Machine-learning estimates, not calculations

Crystal & Space group & Case & Theory & Remark & Result \\
\hline
fluorite-type NiSi$_{2}$ & - & $\mathrm{v_{Si}}$-mediated $\mathrm{Ge_{Si}}$ diffusion & ML-r²SCAN & - & migration barrier 1.54 eV \\
4H-SiC & - & Au substituting for C next to Be substituting for Si & ML-predicted HSE06 & - & E$_{bind}$ for $\mathrm{Au_{C}}^{0}$ + $\mathrm{Be_{Si}}^{2-}$ ⇌ ($\mathrm{Au_{C}}$-$\mathrm{Be_{Si}}$)$^{2-}$ (positive if bound) 1.61 eV \\
GaSb & - & Al substituting for Ga next to Na substituting for Ga & ML-HSE06 & - & E$_{bind}$ for neutral defects (positive if bound) 0.1 eV \\
bixbyite In$_{2}$O$_{3}$ & - & B substituting for In next to Ga substituting for In & ML-estimated HSE06 & - & E$_{bind}$ for neutral defects (positive if bound) 0.03 eV \\
alpha-quartz SiO$_{2}$ & - & Mg substituting for Si next to Sc substituting for Si & ML-HSE06 & shallow levels aren't counted & transition level ε(0/+) measured from the VBM 0.46 eV \\
β-Ga2O3 & C2/m & Cd on Ga's site next to a vacancy of O & ML-HSE06 & - & E$_{bind}$ for $\mathrm{Cd_{Ga}}^{-}$ + $\mathrm{v_{O}}^{2+}$ ⇌ ($\mathrm{Cd_{Ga}}$-$\mathrm{v_{O}}$)$^{+}$ (positive if bound) 1.31 eV \\
diamond cubic Si & Fd-3m & Se on Si's site next to interstitial Mn & ML-estimated HSE06 & - & E$_{bind}$ for neutral defects (positive if bound) 1.05 eV \\
wurtzite AlN & P63mc & Nb on Al's site next to interstitial Ni & ML-estimated HSE06 & shallow levels aren't counted & transition level ε(-/0) measured from the VBM 5.05 eV \\
GaAs & - & B substituting for Ga next to Y substituting for Ga & ML-HSE06 & - & E$_{bind}$ for E$_{F}$ at the CBM (positive if bound) 0.18 eV \\
wurtzite GaN & P63mc & Be on Ga's site next to interstitial N & surrogate HSE06 & - & E$_{bind}$ for E$_{F}$ at the VBM (positive if bound) 2.73 eV \\
corundum Al$_{2}$O$_{3}$ & - & $\mathrm{v_{O}}$-mediated $\mathrm{P_{O}}$ diffusion, q=+1 & estimated r²SCAN & - & migration barrier 2.76 eV \\
hexagonal GeO$_{2}$ & - & Ca substituting for Ge next to Hf substituting for Ge & estimated HSE06 & shallow levels aren't counted & transition level ε(0/+) measured from the VBM 0.85 eV \\
AlAs & - & interstitial Zn diffusion, q=+2 & surrogate r²SCAN & - & migration barrier 0.52 eV \\
wurtzite ZnO & P63mc & interstitial C next to interstitial Cr & ML-HSE06 & - & E$_{bind}$ for $\mathrm{C_{i}}^{+}$ + $\mathrm{Cr_{i}}^{2+}$ ⇌ ($\mathrm{C_{i}}$-$\mathrm{Cr_{i}}$)$^{3+}$ (positive if bound) -0.35 eV \\
InP & - & As substituting for In next to a N interstitial & ML-predicted HSE06 & - & E$_{bind}$ for $\mathrm{As_{In}}^{0}$ + $\mathrm{N_{i}}^{0}$ ⇌ ($\mathrm{As_{In}}$-$\mathrm{N_{i}}$)$^{0}$ (positive if bound) 1.08 eV \\
rutile SnO2 & P42/mnm & vacancy of Sn next to interstitial Ni & ML-HSE06 & - & E$_{bind}$ for E$_{F}$ at the CBM (positive if bound) 4.31 eV \\
2H-MoS$_{2}$ & #194 & F substituting for S next to a Be interstitial & ML-estimated HSE06 & - & E$_{bind}$ for $\mathrm{F_{S}}^{0}$ + $\mathrm{Be_{i}}^{+}$ ⇌ ($\mathrm{F_{S}}$-$\mathrm{Be_{i}}$)$^{+}$ (positive if bound) 1.29 eV \\
Al & - & $\mathrm{v_{Al}}$-mediated $\mathrm{As_{Al}}$ diffusion & ML-predicted r²SCAN & - & migration barrier 0.83 eV \\
Ge & - & C interstitial next to a Cu interstitial & ML-HSE06 & shallow levels aren't counted & transition level ε(0/+) measured from the VBM 0.32 eV \\
cubic Sc2O3 & Ia-3 & Ga on O's site next to Nb on Sc's site & ML-estimated HSE06 & - & E$_{bind}$ for $\mathrm{Ga_{O}}^{+}$ + $\mathrm{Nb_{Sc}}^{2+}$ ⇌ ($\mathrm{Ga_{O}}$-$\mathrm{Nb_{Sc}}$)$^{3+}$ (positive if bound) 0.43 eV \\
monoclinic HfO2 & P21/c & Ag on Hf's site next to interstitial H & ML-predicted HSE06 & shallow levels aren't counted & transition level ε(-/0) measured from the VBM 1.45 eV \\
rhombohedral LaAlO$_{3}$ & - & interstitial N diffusion, q=+3 & surrogate r²SCAN & - & migration barrier 1.04 eV \\
ordered ferroelectric HfZrO$_{4}$ & - & interstitial Fe diffusion, q=+1 & surrogate r²SCAN & - & migration barrier 1.97 eV \\
β-Si3N4 & P63/m & vacancy of N next to interstitial Mn & ML-predicted HSE06 & - & E$_{bind}$ for $\mathrm{v_{N}}^{-}$ + $\mathrm{Mn_{i}}^{0}$ ⇌ ($\mathrm{v_{N}}$-$\mathrm{Mn_{i}}$)$^{-}$ (positive if bound) 2.76 eV \\
cubic BAs & - & Mg substituting for B next to Nb substituting for B & ML-HSE06 & - & E$_{bind}$ for E$_{F}$ at midgap (positive if bound) 0.51 eV \\
tetragonal SrTiO3 & I4/mcm & Be on Ti's site next to Mg on Sr's site & ML-estimated HSE06 & shallow levels aren't counted & transition level ε(0/+) measured from the VBM 0.5 eV \\
monoclinic ZrO$_{2}$ & - & interstitial N diffusion, q=+1 & ML-HSE06 & - & migration barrier 2.68 eV \\
zincblende ZnS & - & interstitial Br diffusion, q=+1 & surrogate r²SCAN & - & migration barrier 0.66 eV \\
CdTe & F-43m & N migration by the vacancy mechanism, zinc-blende, on Te's site, paired with a vacancy of Te, charge +3 & ML-predicted r²SCAN & - & migration barrier 1.24 eV \\
hexagonal La$_{2}$O$_{3}$ & - & Ca substituting for La next to a Ni interstitial & ML-predicted HSE06 & shallow levels aren't counted & transition level ε(3-/2-) measured from the VBM 5.21 eV \\
cubic Y$_{2}$O$_{3}$ & #206 & Cu substituting for Y next to a H interstitial & ML-predicted HSE06 & - & E$_{bind}$ for $\mathrm{Cu_{Y}}^{-}$ + $\mathrm{H_{i}}^{+}$ ⇌ ($\mathrm{Cu_{Y}}$-$\mathrm{H_{i}}$)$^{0}$ (positive if bound) 1.07 eV \\
GaP & - & Ag substituting for Ga next to a Be interstitial & estimated HSE06 & - & E$_{bind}$ for neutral defects (positive if bound) 3.59 eV \\